{"compound": "Li2MnSnS4", "space_group": "C2/c", "method": "ML-r²SCAN", "r2SCAN electronic dielectric constant": 5.5}
{"compound": "LiCdGeAsS6", "space_group": "C2/c", "method": "ML-r²SCAN", "r2SCAN electronic dielectric constant": 5.4}
{"compound": "InBS3", "space_group": "P21/c", "method": "ML-HSE", "electronic part of the relative permittivity (ε_el)": 5.6}
{"compound": "HfCu2Ag2Te4", "space_group": "P-1", "method": "ML-HSE", "electronic part of the relative permittivity (ε_el)": 10}